Machine-learning estimates, not calculations

P4/mmm NbIr(100)/P4₂/mnm MgSb₂O₆(001) interface by estimated r2SCAN+rVV10 (remark: this method failed a lab check: work of separation) → work of separation 4.9 J/m²
P4/mmm NbIr(110)/Fm3̄m CsH(100) interface by estimated r2SCAN+rVV10 (remark: this method failed a lab check: work of separation) → work of separation 1.2 J/m²
P6₃/m Ti₃Se₄(101̄0)/Pm3̄m FeNi₃(100) interface by estimated r2SCAN+rVV10 → work of separation 2.1 J/m²
P6₃/mmc Zr₃Al₃C₅(0001)/Pm3̄m TmIn₃(111) interface by estimated r2SCAN+rVV10 → work of separation 2.3 J/m²
P4/mmm MnPt(001) on P4mm BaTiO3(100) by estimated r2SCAN+rVV10 (remark: this method failed a lab check: work of separation) → work of separation 2.5 J/m²
P2₁/c MoO₂(100)/Fm3̄m Ni(111) interface by estimated r2SCAN+rVV10 → work of separation 2 J/m²
P-3m1 PtTe2(0001) on Imm2 Cu2SnTe3(010) by estimated r2SCAN+rVV10 → work of separation 0.3 J/m²
I4/mmm WSi₂(001)/P4/nmm TaMoN(001) interface by estimated r2SCAN+rVV10 → work of separation 2.9 J/m²
I4/mcm CuAl2(211) on P4/mmm TiAl(001) by estimated r2SCAN+rVV10 → work of separation 4.3 J/m²
Fd-3m YRh2(111) on P63/mmc Tc(10-11) by estimated r2SCAN+rVV10 → work of separation 3.9 J/m²
Pb(111)/TiO₂(101) (rutile structure) stack by estimated r2SCAN+rVV10 (remark: this method failed a lab check: a work of adhesion's change between two substrates) → work of separation 0.5 J/m²
Mg(0001)/TiO₂(101) (anatase structure) stack by estimated r2SCAN+rVV10 (remark: this method failed a lab check: a work of adhesion's change between two substrates) → work of separation 1.1 J/m²
P6̄m2 LiPd(101̄1)/Fddd TiSi₂(010) interface by estimated r2SCAN+rVV10 → work of separation 2.7 J/m²
R3̄m KTbS₂(0001)/Fm3̄m Cs₂PbCl₆(111) interface by estimated r2SCAN+rVV10 → work of separation 0.3 J/m²
Pm3̄m Ni₃Ge(111)/Pm3̄m YPd₃(111) interface by estimated r2SCAN+rVV10 → work of separation 3.2 J/m²
Im3̄m Nb(111)/P6/mmm YbSi₂(112̄0) interface by estimated r2SCAN+rVV10 → work of separation 3.5 J/m²
Be(0001)/CaO(001) (rock salt type) stack by estimated r2SCAN+rVV10 (remark: this method failed a lab check: a work of adhesion's change between two substrates) → work of separation 0.7 J/m²
Fm3̄m Au(111)/Fm3̄m ThN(111) interface by estimated r2SCAN+rVV10 → work of separation 3.4 J/m²
P3̄m1 NiTe₂(0001)/R3̄m LiPb(112̄0) interface by estimated r2SCAN+rVV10 → work of separation 0.8 J/m²
P4/mmm MnIr(101)/P4/mmm FeNi(100) interface by estimated r2SCAN+rVV10 → work of separation 4.1 J/m²
Pm-3m YbIn(111) on Fd-3m LuRh2(111) by estimated r2SCAN+rVV10 → work of separation 3.4 J/m²
Cmcm ScSi(010)/Fm3̄m DyH₂(111) interface by estimated r2SCAN+rVV10 → work of separation 1.5 J/m²
P6̄m2 MoP(101̄0)/I4/mmm Gd₂BiO₂(103) interface by estimated r2SCAN+rVV10 → work of separation 1.5 J/m²
Pnnm Pd₂B(010)/P6₃/mmc Tl(0001) interface by estimated r2SCAN+rVV10 → work of separation 1.8 J/m²
Nb(110)/Ti-terminated PbTiO₃(100) (tetragonal perovskite type) stack by estimated r2SCAN+rVV10 (remark: this method failed a lab check: a work of adhesion's change between two substrates) → work of separation 2.5 J/m²
Pm3̄n V₃Sn(100)/Ama2 Sr₂GeSe₄(010) interface by estimated r2SCAN+rVV10 (remark: this method failed a lab check: work of separation) → work of separation 1.6 J/m²
P4/mmm CuAu(101)/Fm3̄m PmPo(100) interface by estimated r2SCAN+rVV10 → work of separation 1.9 J/m²
Pbam Ru₅Si₃(010)/Pbcm TlF(100) interface by estimated r2SCAN+rVV10 (remark: this method failed a lab check: work of separation) → work of separation 0.7 J/m²
C2/m TaAs₂(201̄)/Fm3̄m NaCl(100) interface by estimated r2SCAN+rVV10 (remark: this method failed a lab check: work of separation) → work of separation 0.3 J/m²
R3̄ La₄Ti₃O₁₂(0001)/P3̄m1 SrMg₂Sb₂(0001) interface by estimated r2SCAN+rVV10 → work of separation 0.9 J/m²
P4/mmm MnPd(001)/P6/mmm YCu₅(101̄0) interface by estimated r2SCAN+rVV10 → work of separation 3.2 J/m²
I41/amd Sn(110) on Pnma NiSi(011) by estimated r2SCAN+rVV10 → work of separation 1.8 J/m²